Surrogate-model predictions

[ML-predicted r2SCAN+rVV10] Cmc21 Ag2GeS3(110) on Fm-3m CsF(100): ideal work of separation (W_sep) = 0.26 J/m²
[ML-predicted r2SCAN+rVV10] tungsten carbide (11-20) (P-6m2) on top of YPt3(100) (Pm-3m): ideal work of separation (W_sep) = 4.47 J/m²
[ML-predicted r2SCAN+rVV10] Fm-3m Co2MnSi(111) on F-43m GaAs(111)A (remark: this method failed a lab check: work of separation): ideal work of separation (W_sep) = 2.69 J/m²
[ML-predicted r2SCAN+rVV10] nickel(111) (Fm-3m) on top of niobium diarsenide (001) (C2/m): ideal work of separation (W_sep) = 3.69 J/m²
[ML-predicted r2SCAN+rVV10] zinc metatitanate (0001) (R-3) on top of boron nitride (111)B (F-43m): ideal work of separation (W_sep) = 2.68 J/m²
[ML-predicted r2SCAN+rVV10] niobium(110) (Im-3m) on top of FeCo(110) (Pm-3m): ideal work of separation (W_sep) = 4.9 J/m²
[ML-predicted r2SCAN+rVV10] Pnma TiB(001) on F-43m DyNiSb(110) (remark: this method failed a lab check: work of separation): ideal work of separation (W_sep) = 2.87 J/m²
[ML-predicted r2SCAN+rVV10] Pnnm InS(100) on Fm-3m LiI(100): ideal work of separation (W_sep) = 0.17 J/m²
[ML-predicted r2SCAN+rVV10] C2/m Hf2Te(100) on Fm-3m ScSe(100): ideal work of separation (W_sep) = 1.13 J/m²
[ML-predicted r2SCAN+rVV10] Re(0001) on ZrO2(110) (polar orthorhombic hafnia structure) (remark: this method failed a lab check: a work of adhesion's change between two substrates): separation work = 1.89 J/m²
[ML-predicted r2SCAN+rVV10] Cmcm NiB(010) on Fm-3m Al(111): ideal work of separation (W_sep) = 2.48 J/m²
[ML-predicted r2SCAN+rVV10] zirconium ditelluride (0001) (P-3m1) on top of cesium tellurium bromide (111) (Fm-3m) (remark: this method failed a lab check: work of separation): ideal work of separation (W_sep) = 0.24 J/m²
[ML-predicted r2SCAN+rVV10] PtSb(10-10) (P63/mmc) on top of AuSn(0001) (P63/mmc): ideal work of separation (W_sep) = 1.52 J/m²
[ML-predicted r2SCAN+rVV10] PdHg(101) (P4/mmm) on top of Cu2HgSiSe4(010) (Pmn21) (remark: this method failed a lab check: work of separation): ideal work of separation (W_sep) = 0.84 J/m²
[ML-predicted r2SCAN+rVV10] arsenic(0001) (R-3m) on top of barium ditelluride (112) (I4/mcm) (remark: this method failed a lab check: work of separation): ideal work of separation (W_sep) = 0.4 J/m²
[ML-predicted r2SCAN+rVV10] vanadium aluminum carbide (0001) (P63/mmc) on top of VIr3(110) (Pm-3m): ideal work of separation (W_sep) = 5.84 J/m²